Estimates, from a fitted model

# ML-estimated elastic constant C33 [GPa]; ML-estimated volume per atom [Å³]; ML-estimated Debye temperature θ_D [K]; ML-estimated fusion temperature [K]; ML-estimated thermal conductivity κ [W/m·K]
CrNiO$_{2}$: 470, 10.23, 502, 2000, 43.8